These calculated values have been blurred a little, so none is exact.

Here the pairing energy (energy released on pairing) for neutral defects for Mg on Si's site next to S on O's site in alpha-quartz SiO2 (P3221) (remark: the host may rearrange around Mg_Si(0)) is given by approximate HSE06 as 3.98 eV.
Turning to cubic NaF(100) on top of tetragonal NdOCl(001) (remark: 4f levels left out), the approximate r2SCAN+rVV10 with HSE06 band edges band offset VBM(NaF) − VBM(NdOCl) amounts to about -0.48 eV.
Within the approximate r2SCAN approximation, the energy of the highest saddle point for an impurity jump for diffusion of the Au_Nb-v_Nb complex in bcc niobium takes the value about 1.3 eV.
The band offset VBM(RbTbS₂) − VBM(InPO₄) obtained with approximate r2SCAN+rVV10 with HSE06 band edges for rhombohedral RbTbS₂(0001) on top of orthorhombic InPO₄(010) (remark: 4f levels left out) is 4.0 eV.
The short answer is that the approximate HSE06 metastable (−/2−) CTL above the VBM for the strontium-yttrium pair (Sr_Hf–Y_Zr) in HZO (HfZrO₄) (Pc, #7, an ordered alloy) is 2.2 eV.
This section concerns the gallium-lanthanum pair (Ga_Al–La_Al) in α-alumina, whose metastable (0/−) CTL below the CBM in approximate HSE06 is about 1.0 eV.
Evaluating the lowest calculated energy vs. the NN pair (charge +2, separation 3.61 Å) for the nitrogen-phosphorus pair (N_C–P_Si) in 4H-silicon carbide with approximate r2SCAN gives about -0.56 eV.
Approximate r2SCAN with hybrid band edges predicts the band offset CBM(B₀.₉Y₀.₁O₁.₅) − CBM(GaN) for a film of a-B₀.₉Y₀.₁O₁.₅ on GaN (remark: a learned potential made the glass; this method failed a lab check: barrier for electrons) to be about 3.5 eV.
Going by approximate r2SCAN (VASP, relaxed), the change in electron barrier height (ΔΦ_B,n) for Se substituting for Ge in an amorphous Ti₀.₅₀(Si,Ge)0.50 contact film on Si₀.₅Ge₀.₅ (sample 22, site 3, 4 Ti and 2 Si neighbors) should be -0.06 eV.
For the Sb-doped a-Ti₀.₅₀Si₀.₅₀/Si contact (sample 11, dopant on Si site 1 in plane 4, with 4 Si neighbors), the approximate HSE06 with spin–orbit coupling segregation energy relative to the bulk is 0.03 eV.
The approximate r2SCAN functional places the change in band lineup (In₀.₅Al₀.₅P minus In₀.₅Ga₀.₅P) for the In₀.₅Al₀.₅P/In₀.₅Ga₀.₅P(001) heterojunction with an interfacial Bi_P defect (1.55×10¹⁴ per cm²) at about 0.01 eV.
Within the approximate r2SCAN with HSE06 band edges approximation, the n-type Schottky barrier height for the GaN(000-1)/MnSi interface (remark: this method failed its lab check) takes the value about 0.25 eV.
Entry for the sulfur-vacancy pair (S_O–v_O) in wurtzite zinc oxide (P6₃mc, #186): approximate HSE06 metastable (2+/+) CTL below the CBM = about 0.93 eV.
Going by approximate r2SCAN, the grain boundary segregation energy for the lowest-energy site for a solid solution of cadmium in cobalt at a temperature of 700 K should be about -1.63 eV.
